Values estimated by a neural network for possibly hypothetical materials:

(311)-oriented Zr4Sc2B surface [No. 227] / ML-GGA-PBEsol / E_surf: 1.69 J/m2
(105)-oriented CeGdMn4Pd4 surface [No. 139] / ML-r²SCAN / E_surf: 1.32 J/m2